Estimates, from a fitted model

Columns: ML-estimated bandgap [eV]; ML-estimated relative permittivity; ML-estimated melting point [K]; ML-estimated high-frequency dielectric constant
Na4HN | 2.3 10 751 3.67
Sr0.08Ba0.92B6 | 2.3 12 2637 7.7
ReSe3Cl5 | 1.6 6.3 459 5.1
KDy2Ag3Se5 | 1.7 15 1312 6.9
Ce8Bi2S15 | 1.4 25 1811 8.2
Cd0.04Zn0.96GeP2 | 2.0 12 1283 9.8
LiZn0.95Ca0.05N | 2.0 14 1410 5.6
BaBiBrO2 | 3.5 14 1325 4.08
tetragonal Ba0.52Sr1.48ZnWO6 (I4/m) | 3.6 24 1892 4.24
monoclinic CsCdPSe3 (P2_1/c) | 2.3 9 905 5.2
CeSbS2O | 1.0 43 1413 9.3
RbNaB4O7 | 5.3 5.4 1044 2.31
Na2EuGeS4 | 2.6 10 1239 4.33
Zn3H16Sb2O16 | 4.6 7.6 678 2.67
Bi8O5Te7 | 0.29 150 946 22.6
ReNBr4 | 1.8 5.8 474 5.1
monoclinic ZnW0.24Mo0.76O4 (P2/c) | 3.1 18 1373 5.0
Cu0.465Ga0.344In0.086Ge0.565S2 | 2.4 9 1156 6.2
Si0.05As1.95Os | 0.9 27 1633 17.3
InAs0.31Sb0.69 | 0.12 16 879 14.1
NaBiSO | 1.5 43 1041 6.8
GaO6RhSr3 | 2.6 12 1848 4.28
NaFeCr4O8 | 1.9 12 1917 4.79
BeSnP1.8Te0.2 | 1.4 13 1310 10.1